Estimated by a model fitted to DFT

4H-silicon carbide in P6_3mc, hafnium-sulfur pair (HfSi–SC); surrogate HSE06 (remark: shallow levels aren't counted); trap level E_t − E_v (2+/+) 2.51 eV
corundum (aluminum oxide), fluorine-molybdenum pair (FO–MoAl); ML-estimated HSE06 (remark: shallow levels aren't counted); trap level E_t − E_v (2−/3−) 7.65 eV